Rough figures, taken from calculations and perturbed at random

* cubic Y2O3, nitrogen substituting for oxygen beside calcium at an yttrium site: approximate HSE06 position of the +2/+1 level above the VBM 1.79 eV